Machine-learning estimates, not calculations

At the estimated hybrid DFT (HSE06) level, Li in an interstitial position next to H in an interstitial position in HfO2 (Pca21) shows a binding energy for H_i[+] + Li_i[+] -> (H_i-Li_i)[2+] (energy released on pairing) of -0.07 eV.